These calculated values have been blurred a little, so none is exact.

For reference, the approximate r²SCAN lowest obtained energy ΔE$_{min}$ at 4.98 Å defect spacing and charge +3, measured from the closest-pair configuration for the Ti–vacancy complex (Ti$_{\mathrm{In}}$–V$_{\mathrm{O}}$) in c-indium sesquioxide is about 0.2 eV.
For In0.75Ga0.25As/GaAs0.5625Sb0.4375 on InP(001), approximate HSE06 with spin–orbit coupling gives the conduction band discontinuity ΔE$_c$ (positive if higher in the second layer) as about 0.8 eV.
Checked the approximate HSE E$_b$ (neutral defects, energy cost of separating the pair) for the F–Zr complex (F$_{\mathrm{O}}$–Zr$_{\mathrm{La}}$) in hexagonal lanthanum(III) oxide (remark: a level of F_O(0) may be missing; a level of Zr_La(0) may be missing) and got about 0.6 eV.
In the case of the C–Na complex (C$_{\mathrm{Si}}$–Na$_{\mathrm{i}}$) in α-quartz silicon dioxide (remark: C_Si–Na_i can rearrange into a lower defect), the E$_b$ (neutral defects, energy cost of separating the pair) from approximate HSE is 2.08 eV.
If you need the energy difference ΔE (Ge site in the 2nd Si$_{0.75}$Ge$_{0.25}$ atomic plane minus main interfacial site) for arsenic occupying germanium or silicon sites at the interface of silicon grown on (001)-oriented Si$_{0.75}$Ge$_{0.25}$ (impurity sheet density 1.66×10¹⁴ cm⁻²) (remark: the alloy is an ordered stand-in), approximate HSE gives -0.03 eV.
Turning to the boron dopant replacing silicon at site 1 of atomic plane 3 (coordinated by 4 Si) at the interface between silicon and amorphous Ti$_{0.50}$Si$_{0.50}$, sample 11, the approximate r2SCAN (VASP, relaxed) energy of segregation from the bulk amounts to -0.80 eV.
Turning to Si replacing Al or Ga at the interface of Al$_{0.5}$Ga$_{0.5}$As grown on GaAs(001) (impurity sheet density 1.56×10¹⁴ cm⁻²), the approximate r²SCAN ΔE vs. main interface site (Ga site, GaAs atomic layer 8) amounts to 0.0 eV.
If approximate r²SCAN is used for vacancy-mediated vanadium diffusion on the Ta sublattice in bcc tantalum metal, the resulting formation energy ΔE$_f$ per vacancy is about 3.16 eV.
What does approximate r²SCAN give for the lowest obtained energy ΔE$_{min}$ at 5.02 Å defect spacing and charge 0, measured from the closest-pair configuration of the F–La complex (F$_{\mathrm{O}}$–La$_{\mathrm{Zr}}$) in monoclinic zirconium oxide (P2$_1$/c, No. 14)? 0.3 eV.
Within approximate HSE, the site energy when replacing gallium in the interior of In$_{0.5}$Ga$_{0.5}$As, with the main interface site taken as zero for Sn substituting for Al, Ga or In at the In$_{0.5}$Al$_{0.5}$As/In$_{0.5}$Ga$_{0.5}$As(001) interface (impurity sheet density 1.44×10¹⁴ cm⁻²) comes to about -0.02 eV.
For the formation energy ΔE$_f$ per vacancy of vacancy-mediated Ge diffusion on the Au sublattice in fcc gold, approximate r²SCAN yields 0.5 eV.
